Machine-learning estimates for possibly hypothetical materials

amorphous Al40Ta25Mg24Si11 oxide; an ML model of a learned potential; density 4.5 g/cm³
amorphous gallium-tellurium-selenium (10 at.% Ga, 74 at.% Te and 16 at.% Se); ML-r²SCAN+D3 (remark: a learned potential made the glass); energy of formation (E_form) 0.0 eV atom⁻¹